Machine-learning estimates, not calculations

Compound & Theory & Remark & Interface separation energy [J m-2] \\
\hline
CsCl-type NdHg (110)/tetragonal BiOBr (001) interface & surrogate r²SCAN+rVV10 & this method failed a lab check: work of separation & 0.75 \\
P4/nmm LaCuOS(001) on F-43m ZnS(110) & surrogate r²SCAN+rVV10 & - & 0.81 \\